These calculated values have been blurred a little, so none is exact.

With exchange and correlation described by approximate r2SCAN, the free energy of segregation to grain boundaries for nickel in hexagonal close-packed cobalt at 700 K is -0.08 eV.
Next is As(i) diffusion in rutile stannic oxide (q = +5), where approximate r2SCAN puts the migration barrier (along [0 0 1]) at about 1.3 eV.
Density functional theory with approximate PBE0 puts the binding energy (positive if they attract) (C_Si(+1) + S_O(+1) → C_Si–S_O(+2)) for a sulfur atom occupying an oxygen lattice site complexed with a carbon atom occupying a silicon lattice site in low quartz (silicon dioxide) (remark: C_Si–S_O can rearrange into a lower defect; the host may rearrange around C_Si–S_O(+2)) at 1.33 eV.
The migration barrier (along [0 1 0]) obtained with approximate r2SCAN for Mo migration by the interstitial mechanism in YF3 (Pnma, orthorhombic, charge +2, unpaired electrons: 2) is about 1.8 eV.
Based on approximate r2SCAN, the transition level above valence band (-1/-2) for an yttrium atom occupying an aluminum lattice site complexed with a fluorine atom occupying an oxygen lattice site in sapphire (aluminium oxide) (remark: some electrons of F_O–Y_Al(-2) may be the host's own) is estimated at 6.2 eV.
Note on Be on Ga's site next to Be on Ga's site in CuAu-I ordered InGaAs2 (P-4m2, an ordered alloy) (remark: Be_Ga–Be_Ga(-2) can rearrange into a lower defect): lowest energy found relative to the nearest pair (charge -2, 5.92 Å apart) with approximate r2SCAN is -0.1 eV.
Next is a missing oxygen atom complexed with a tungsten atom occupying a hafnium lattice site in baddeleyite-type hafnium dioxide, where approximate r2SCAN puts the lowest energy found relative to the nearest pair (charge +4, 3.73 Å apart) at 0.05 eV.
The approximate r2SCAN functional places the migration barrier (along [1 1 -1]) for V(Sc)-mediated Y(Sc) diffusion in bixbyite scandium(III) oxide (q = -3) at about 2.7 eV.
Note that the approximate HSE06 metastable transition level below conduction band (+1/0) for hydrogen in an interstitial position complexed with a missing arsenic atom in zincblende gallium(III) arsenide (remark: v_As–H_i can rearrange into a lower defect) is about 0.83 eV.
For a system consisting of Ti(i) diffusion in hexagonal boron nitride (q = +2, unpaired electrons: 2), the approximate r2SCAN migration barrier (within the (0 0 1) plane) is 0.40 eV.
Using approximate r2SCAN, we find that the migration barrier (along [0 1 0]) for Ni(i) diffusion in orthorhombic yttrium trifluoride (q = 0) is 0.33 eV.
For the migration barrier (in all three dimensions) of C migration by the vacancy mechanism in Ge (Fd-3m, diamond-cubic, on Ge's site, paired with a vacancy of Ge, charge 0) (remark: The final single points moved r2SCAN's barrier by -0.16 eV, so it depends on the k-points, or on which electronic state a run finds; At the lowest form or the saddle a carrier is only weakly bound, and spreads over much of the supercell), approximate HSE06 yields 2.31 eV.
Next is B(i) diffusion in α-quartz silicon dioxide (q = -1) (remark: The r2SCAN search in the smaller supercell gave a path whose top lies 0.4 eV above this path's highest saddle in that same cell), where approximate HSE06 puts the migration barrier (in all three dimensions) at about 2.32 eV.
Approximate r²SCAN+rVV10 puts the work of separation for nickel monosilicide (001) [Pnma] deposited on CaMg2Bi2 (10-11) [P-3m1] (remark: this method failed a lab check: work of separation) at 1.2 J/m².
The migration barrier (within the (0 0 1) plane) for Cr(i) diffusion in wurtzite gallium(III) nitride (q = +3, unpaired electrons: 3), according to approximate HSE06, is about 2.01 eV.
